Approximate values: calculated results with some random noise added.

The approximate r2SCAN+rVV10 with HSE06 band edges data give the Φ_Bn for CuSbS2(001) covered by MnAl(001) (remark: this method failed a lab check: a barrier's change between two metals on one substrate) as 0.5 eV.
Evaluating the Φ_Bn for In2O3(100) covered by Rh(100) (remark: this method failed a lab check: a barrier's change between two metals on one substrate) with approximate r2SCAN+rVV10 with HSE06 band edges gives 0.2 eV.
The predicted Φ_Bn for Si3Ge(110) [diamond structure (100)] covered by RuAl(100) (remark: this method failed a lab check: a barrier's change between two metals on one substrate), using approximate r2SCAN+rVV10 with HSE06 band edges, is 0.4 eV.
System: PbSe(100) covered by V3Si(100) (remark: this method failed a lab check: a barrier's change between two metals on one substrate); functional: approximate r2SCAN+rVV10 with HSE06 band edges; Φ_Bn: -0.4 eV.
Note on ZrTe3 in contact with Ge(100) (remark: this method failed its lab check): Φ_Bn with approximate r2SCAN with HSE06 band edges is 0.8 eV.
For a system consisting of TiO2(112) (I41/amd) covered by Ni(100) (remark: this method failed a lab check: a barrier's change between two metals on one substrate), the approximate r2SCAN+rVV10 with HSE06 band edges Φ_Bn is about -0.3 eV.
At the approximate r2SCAN with hybrid band edges level, the conduction-band offset ΔE_c (barrier for electrons) for the Si0.7P0.3O2.15/4H-SiC interface (remark: a learned potential made the glass; this method failed a lab check: barrier for electrons) is about 3.4 eV.
